Machine-learning estimates, not calculations

[ML-estimated r²SCAN+rVV10] P6_3/mmc titanium(10-10)/Fm-3m yttrium monoselenide (100) interface: work of separation = 2.1 J/m²
[ML-estimated r²SCAN+rVV10] P6_3/mmc AuSn(10-11)/Pm-3m ZrRu(110) interface: work of separation = 2.9 J/m²
[ML-estimated r²SCAN+rVV10] Im-3m chromium(110)/Cmcm magnesium dititanate (001) interface (remark: this method failed a lab check: work of separation): work of separation = 2.6 J/m²
[ML-estimated r²SCAN+rVV10] Im-3m iron(110)/I4_1/a SrAu2O4(110) interface (remark: this method failed a lab check: work of separation): work of separation = 3.6 J/m²
[ML-estimated r²SCAN+rVV10] Cmcm FeAl6(100)/P2_1/m hafnium trisulfide (001) interface (remark: this method failed a lab check: work of separation): work of separation = 1.2 J/m²
[ML-estimated r²SCAN+rVV10] Fm-3m platinum(111)/R-3m cesium oxide (0001) interface (remark: this method failed a lab check: work of separation): work of separation = 0.9 J/m²
[ML-estimated r²SCAN+rVV10] I4/mcm Mo2B(211) on P-6m2 WC(10-11): work of separation = 5.2 J/m²
[ML-estimated r²SCAN+rVV10] interface between beryllium(0001) and monoclinic tungsten trioxide-type tungsten trioxide (001) (remark: this method failed a lab check: a work of adhesion's change between two substrates): work of separation = 1.5 J/m²
[ML-estimated r²SCAN+rVV10] Fddd titanium disilicide (001)/R-3m B13C2(0001) interface: work of separation = 3.5 J/m²
[ML-estimated r²SCAN+rVV10] P4/nmm HfSiS(001) on P-3m1 BaMg2P2(10-11) (remark: this method failed a lab check: work of separation): work of separation = 0.5 J/m²
[ML-estimated r²SCAN+rVV10] C2/m Sr2Ru3O10(10-1)/P-6m2 niobium nitride (10-10) interface: work of separation = 1.6 J/m²
[ML-estimated r²SCAN+rVV10] Pnma ZrPtGe(100) on Pm-3m TiRu(100): work of separation = 4.5 J/m²
[ML-estimated r²SCAN+rVV10] Pnnm copper diselenide (010)/Cmc2_1 disilicon dinitride oxide (110) interface (remark: this method failed a lab check: work of separation): work of separation = 0.8 J/m²
[ML-estimated r²SCAN+rVV10] P63/mmc Ti(0001) on Pbcn Mo2C(010): work of separation = 5.3 J/m²
[ML-estimated r²SCAN+rVV10] Pnnm FeAs2(010) on R-3m B(10-11): work of separation = 2.6 J/m²
[ML-estimated r²SCAN+rVV10] Pm-3m AuZn(100) on Pm-3m MgPd(111): work of separation = 3 J/m²
[ML-estimated r²SCAN+rVV10] Im-3m Mo(110) on P63/mmc Nb2GaC(0001): work of separation = 5.3 J/m²
[ML-estimated r²SCAN+rVV10] P4/mmm MnGa(001)/F-43m zinc selenide (100) interface (remark: this method failed a lab check: work of separation): work of separation = 1.7 J/m²
[ML-estimated r²SCAN+rVV10] Fd-3m NdPt2(110)/P6/mmm zirconium diboride (10-11) interface: work of separation = 3.3 J/m²
[ML-estimated r²SCAN+rVV10] interface between iridium(001) and sinoite-type disilicon dinitride oxide (010) (remark: this method failed its lab check): work of separation = 2.8 J/m²
[ML-estimated r²SCAN+rVV10] P4_2/nmc hafnium oxide (001)/P2_1/m hafnium trisulfide (001) interface: work of separation = 0.3 J/m²
[ML-estimated r²SCAN+rVV10] Imma Zn2SnO4(010) [spinel (110)] on F-43m BAs(110): work of separation = 2.7 J/m²
[ML-estimated r²SCAN+rVV10] I4/mmm In(001) on Pcca BiGaO3(100) (remark: this method failed a lab check: work of separation): work of separation = 0.7 J/m²
[ML-estimated r²SCAN+rVV10] Pbcn ditungsten carbide (111)/R-3 MgPdF6(01-12) interface (remark: this method failed a lab check: work of separation): work of separation = 4.1 J/m²
[ML-estimated r²SCAN+rVV10] Pm-3m BaMoO3(100)/P-6m2 niobium nitride (10-10) interface: work of separation = 2.4 J/m²
[ML-estimated r²SCAN+rVV10] I4_1/a calcium tungstate (001)/Pmc2_1 AlGaN2(010) [wurtzite (10-10)] interface: work of separation = 1.1 J/m²
[ML-estimated r²SCAN+rVV10] I-42d magnesium silicon arsenide (100)/F-43m zinc sulfide (110) interface: work of separation = 0.7 J/m²
[ML-estimated r²SCAN+rVV10] Pnnm platinum digermanide (010)/Pmc2_1 ScAlN2(100) [wurtzite (11-20)] interface (remark: this method failed a lab check: work of separation): work of separation = 1.6 J/m²
[ML-estimated r²SCAN+rVV10] I4/mmm Gd2BiO2(101)/Fm-3m nickel(100) interface: work of separation = 2 J/m²
[ML-estimated r²SCAN+rVV10] P6_3/mmc Pt2Si3(0001)/Pnma ZrPtGe(101) interface: work of separation = 2.7 J/m²
[ML-estimated r²SCAN+rVV10] Im-3m cesium(100)/I-42d cadmium germanium arsenide (101) interface (remark: this method failed a lab check: work of separation): work of separation = 0.9 J/m²
[ML-estimated r²SCAN+rVV10] Fm-3m gold(100)/R-3m NaHoS2(10-11) interface (remark: this method failed a lab check: work of separation): work of separation = 0.9 J/m²